Estimates for ideal, clean interfaces

Q: What does estimated r2SCAN+rVV10 give for cubic ZrIr3 (111) deposited on fcc Rh (110)?
A: The work of separation is 4.7 J/m².

Q: What does estimated r2SCAN+rVV10 give for TiSi2 (001) (Fddd) deposited on orthorhombic CaBr2 (110) (remark: this method failed a lab check: work of separation)?
A: The work of separation is 0.4 J/m².

Q: What does estimated r2SCAN+rVV10 give for hexagonal LaGa2 (10-12) deposited on orthorhombic In4Te3 (010) (remark: this method failed a lab check: work of separation)?
A: The work of separation is 1 J/m².

Q: What does estimated r2SCAN+rVV10 give for pyrite-type PdAs2 (100) deposited on tetragonal K2HgO2 (001) (remark: this method failed a lab check: work of separation)?
A: The work of separation is 0.4 J/m².

Task: estimate the estimated r2SCAN+rVV10 result for hexagonal Nb5N6 (10-10) deposited on tetragonal Nb3Si (100).
Answer: work of separation 4.4 J/m²

Q: What does estimated r2SCAN+rVV10 give for kagome CoSn (0001) deposited on TiO2 (101) (P42/mnm) (remark: this method failed a lab check: work of separation)?
A: The work of separation is 1.5 J/m².

Q: What does estimated r2SCAN+rVV10 give for tetragonal ZnCN2 (110) deposited on trigonal BeF2 (10-10)?
A: The work of separation is 0.8 J/m².

Q: What does estimated r2SCAN+rVV10 give for orthorhombic Ir2Si (001) deposited on trigonal MgBe2N2 (0001) (remark: this method failed a lab check: work of separation)?
A: The work of separation is 1.5 J/m².

Task: estimate the estimated r2SCAN+rVV10 result for ferroelectric orthorhombic HfO2 (110) deposited on chalcopyrite CuBS2 (101).
Answer: work of separation 1.2 J/m²

Q: What does estimated r2SCAN+rVV10 give for hexagonal Cd (0001) deposited on hexagonal InN (10-10) (remark: this method failed a lab check: work of separation)?
A: The work of separation is 1.3 J/m².

Q: What does estimated r2SCAN+rVV10 give for hexagonal Ti (10-10) deposited on orthorhombic InSbS3 (001) (remark: this method failed a lab check: work of separation)?
A: The work of separation is 3.6 J/m².

Task: estimate the estimated r2SCAN+rVV10 result for Fm-3m HgF2(110) on Fm-3m RaF2(111).
Answer: work of separation 2.2 J/m²

Task: estimate the estimated r2SCAN+rVV10 result for fcc Ag (111) deposited on cubic Sr3SnO (110).
Answer: work of separation 1 J/m²

Q: What does estimated r2SCAN+rVV10 give for cubic TiNiSn (110) deposited on tetragonal AlInAs2 (100) [zincblende (110)]?
A: The work of separation is 2.5 J/m².

Task: estimate the estimated r2SCAN+rVV10 result for tetragonal BaNb7O9 (001) deposited on orthorhombic ThS2 (100) (remark: this method failed a lab check: work of separation).
Answer: work of separation 1.1 J/m²

Task: estimate the estimated r2SCAN+rVV10 result for CsCl-type TbZn (111) deposited on bcc W (110).
Answer: work of separation 3.6 J/m²

Q: What does estimated r2SCAN+rVV10 give for tetragonal TaO2 (100) deposited on cubic Laves phase PrPt2 (111)?
A: The work of separation is 2.4 J/m².

Task: estimate the estimated r2SCAN+rVV10 result for hexagonal Mg (10-10) deposited on tetragonal Ba4Sb2O (101) (remark: this method failed a lab check: work of separation).
Answer: work of separation 0.8 J/m²

Q: What does estimated r2SCAN+rVV10 give for WC-type MoP (10-10) deposited on C15 ZrW2 (110)?
A: The work of separation is 4.2 J/m².

Q: What does estimated r2SCAN+rVV10 give for cubic Ir3Ge7 (110) deposited on cubic CsAu (110) (remark: this method failed a lab check: work of separation)?
A: The work of separation is 1.2 J/m².

Task: estimate the estimated r2SCAN+rVV10 result for tetragonal CoSn2 (100) deposited on tetragonal AgInS2 (110) (remark: this method failed a lab check: work of separation).
Answer: work of separation 0.8 J/m²

Q: What does estimated r2SCAN+rVV10 give for orthorhombic NiSi (111) deposited on hcp Er (10-11)?
A: The work of separation is 3.8 J/m².

Task: estimate the estimated r2SCAN+rVV10 result for cubic ScAl3 (111) deposited on cubic PtSn2 (111).
Answer: work of separation 1.5 J/m²

Task: estimate the estimated r2SCAN+rVV10 result for trigonal PtSe2 (0001) deposited on L12 VIr3 (110).
Answer: work of separation 2 J/m²

Task: estimate the estimated r2SCAN+rVV10 result for I4/mmm Pt2Si(112) on Fm-3m Rh(111).
Answer: work of separation 3.8 J/m²

Task: estimate the estimated r2SCAN+rVV10 result for cubic Co2MnSi (110) deposited on β-K2SO4 (100) (remark: this method failed a lab check: work of separation).
Answer: work of separation 0.3 J/m²

Q: What does estimated r2SCAN+rVV10 give for pyrochlore La2Zr2O7 (110) deposited on cubic ErNiSb (110)?
A: The work of separation is 1 J/m².

Q: What does estimated r2SCAN+rVV10 give for B2 TiRe (100) deposited on tetragonal Ta4N5 (100)?
A: The work of separation is 4.6 J/m².

Q: What does estimated r2SCAN+rVV10 give for I4/mcm Ir3Si(101) on P42/mnm TiO2(110) (remark: this method failed a lab check: work of separation)?
A: The work of separation is 1.1 J/m².

Task: estimate the estimated r2SCAN+rVV10 result for rhombohedral Ti2O3 (0001) deposited on rhombohedral Ga2O3 (0001) (remark: this method failed a lab check: work of separation).
Answer: work of separation 3.4 J/m²

Q: What does estimated r2SCAN+rVV10 give for tetragonal Ta2Si (101) deposited on CsCl-type NdCd (100)?
A: The work of separation is 2.9 J/m².

Q: What does estimated r2SCAN+rVV10 give for P63/mmc MnAs(10-11) on Pm-3n Nb3Ge(111)?
A: The work of separation is 3 J/m².